Estimated by a model fitted to DFT

{"formula": "P-31m Ta2N(0001) on Pnma BaCO3(001)", "xc": "estimated r2SCAN+rVV10", "remark": "this method failed a lab check: work of separation", "work per unit area to separate the interface into two free surfaces [J/m²]": 0.82}
{"formula": "I4/mmm BaO2(001) on I4/mmm Bi2O2Se(101)", "xc": "estimated r2SCAN+rVV10", "work per unit area to separate the interface into two free surfaces [J/m²]": 0.43}
{"formula": "P63/mmc Er (0001)/I4/mcm CuAl2 (101) junction", "xc": "estimated r2SCAN+rVV10", "work per unit area to separate the interface into two free surfaces [J/m²]": 3.01}
{"formula": "P-3m1 TiTe2(0001) on I4/mmm WSi2(110)", "xc": "estimated r2SCAN+rVV10", "work per unit area to separate the interface into two free surfaces [J/m²]": 1.05}